Machine-learning estimates, not calculations

Within ML-r2SCAN+rVV10, Pm-3m CsBr(110) on C2/m BaBiO3(111) is found to have a work per unit area to separate the interface into two free surfaces of 0.54 J m-2.

fcc Pt (100)/cubic Ag3PO4 (100) was studied in ML-r2SCAN+rVV10 (remark: this method failed a lab check: work of separation), where its work per unit area to separate the interface into two free surfaces equals 1.87 J m-2.

orthorhombic V3B4 (110)/tetragonal Zr2Si (101) was studied in ML-r2SCAN+rVV10, where its work per unit area to separate the interface into two free surfaces equals 3.71 J m-2.

tetragonal HfSiS (001)/tetragonal ZrSiS (001) was studied in ML-r2SCAN+rVV10, where its work per unit area to separate the interface into two free surfaces equals 1.26 J m-2.